Please note that all values here are machine-learned estimates of the indicated method's results, not actual calculations or measurements. Some random noise has been added.

With exchange and correlation described by ML-predicted HSE06, the neutral-state binding energy for the nearest-neighbour pair of Ba substituting for Ge and Zn at a site normally held by Ge in germanium is about 1.36 eV.
For the H_i defect and the Sr-on-Si substitution in adjacent positions in the Si lattice, we find the ML-predicted HSE06 neutral binding energy (referenced to the two isolated neutral defects, positive if pairing is favoured) to be 2.4 eV.
The total vacancy-dopant binding energy for the TeSb2V cluster in Si (remark: all defects neutral), according to ML-predicted HSE06, is 6.28 eV.
If you need the neutral binding energy (referenced to the two isolated neutral defects, positive if pairing is favoured) for the nearest-neighbour configuration of the Nb_i defect and S at an interstitial site in SiGe, ordered as zinc blende (the real alloy is random), ML-predicted HSE06 gives 0.80 eV.
